Compound & Symmetry & Theory & Result \\
\hline
TiMgAuAl & F-43m & ML-DFT-r2SCAN & universal anisotropy index 1.94 \\
TlScCaSe3 & P21/m & ML-r²SCAN+rVV10 & distance to the next conduction band 0.10 eV \\
CaMgAlPN4 & Pc & ML-DFT-r2SCAN & density 3.19 g/cm³ \\
ZnPd2Pt & P4/mmm & ML-DFT-r2SCAN & predicted band gap with spin-orbit coupling 0.00 eV \\